Compound & Space group & Method & Result \\
\hline
Al1 Mo1 Pt5 Si3 Ti2 & Pm, monoclinic & ML-r²SCAN & plasma energy ħω_p 2.33 eV \\
Ge1 Ni1 Ti2 & P2_1/m, monoclinic & ML-r²SCAN & plasma energy ħω_p 3.08 eV \\
Nb1 P1 Sr1 & P2_1/m, monoclinic & ML-r²SCAN & plasma energy ħω_p 2.41 eV \\
Fe2 Ge1 Ti9 & P4/mmm, tetragonal & ML-r²SCAN & plasma energy ħω_p 2.15 eV \\
Dy6Cr3Pb3N7 & P63/mmc & ML-r²SCAN & plasma energy ħω_p 2.15 eV \\
Ca2 Co1 Ga3 & P6_3/mmc, hexagonal & ML-r²SCAN & plasma energy ħω_p 2.57 eV \\
Sn4 Sr2 Zn3 Zr1 & P-4m2, tetragonal & ML-r²SCAN & plasma energy ħω_p 3.95 eV \\
Pd1 Sn3 Sr4 & R3m, rhombohedral & ML-r²SCAN & plasma energy ħω_p 1.88 eV \\
Ba3RhPt6B2 & R-3m & ML-r²SCAN & plasma energy ħω_p 2.97 eV \\
La2 Mg4 Ni4 Sn6 Y1 & P4_2/mnm, tetragonal & ML-r²SCAN & plasma energy ħω_p 2.85 eV \\
TaRh2 & P6422 & ML-r²SCAN & plasma energy ħω_p 2.82 eV \\
Ni9 Rh1 W2 & P4/mmm, tetragonal & ML-r²SCAN & plasma energy ħω_p 2.76 eV \\
Mg14 Pt1 Zn2 & Ibam, orthorhombic & ML-r²SCAN & plasma energy ħω_p 5.10 eV \\
Ca1 Cu2 Si1 & P2_1/c, monoclinic & ML-r²SCAN & plasma energy ħω_p 2.88 eV \\
Sc2Ta4C3N3 & Immm & ML-r²SCAN & Drude plasma frequency calculated with r2SCAN 5.72 eV \\
Ba2 La2 Nb1 Ni1 S8 & P4mm, tetragonal & ML-r²SCAN+U & plasma energy ħω_p 1.36 eV \\
Al5 Cu3 La1 & Pnma, orthorhombic & ML-r²SCAN, from the Fermi surface & mean intraband plasma frequency 3.45 eV \\
Ca3 Mo1 O7 Ti1 & I4mm, tetragonal & ML-r²SCAN & plasma energy ħω_p 1.86 eV \\
Ba1 In1 La2 & Immm, orthorhombic & ML-r²SCAN & plasma energy ħω_p 2.80 eV \\
Ni2 P2 Zr1 & I4/mmm, tetragonal & ML-r²SCAN & plasma energy ħω_p 4.02 eV \\
In1 Pt3 & P2_1/m, monoclinic & ML-r²SCAN & plasma energy ħω_p 4.20 eV \\
Ni1 V1 Y1 & P-62m, hexagonal & ML-r²SCAN & plasma energy ħω_p 1.88 eV \\
La6 Mg5 Nb1 & Cmmm, orthorhombic & ML-r²SCAN & plasma energy ħω_p 2.23 eV \\
AgPt5 & P-3m1 & ML-r²SCAN & plasma energy ħω_p 6.35 eV \\
Al2 C1 Fe4 Mn2 & P4/mmm, tetragonal & ML-r²SCAN & plasma energy ħω_p 3.49 eV \\
Ag1 Au1 Ba2 & P2_1/m, monoclinic & ML-r²SCAN & plasma energy ħω_p 3.26 eV \\
LaAg2Au10 & Fmmm & ML-r²SCAN & plasma energy ħω_p 4.54 eV \\
Co1 Mo1 V2 & P4/mmm, tetragonal & ML-r²SCAN & plasma energy ħω_p 4.49 eV \\
Hf4 Ru1 Sb1 & C2/c, monoclinic & ML-r²SCAN & plasma energy ħω_p 2.35 eV \\
Al4 Ca2 Pd1 Pt3 & P-4m2, tetragonal & ML-r²SCAN & plasma energy ħω_p 4.66 eV \\
Au3 Be2 La2 Pd4 Sr4 & P4/mmm, tetragonal & ML-r²SCAN & plasma energy ħω_p 3.54 eV \\
Cu3 Ga8 Pd1 & Pm-3m, cubic & ML-r²SCAN & plasma energy ħω_p 7.61 eV \\